Y7MgNb8O32 in P1 / ML-r²SCAN+rVV10 / shear modulus G 64 GPa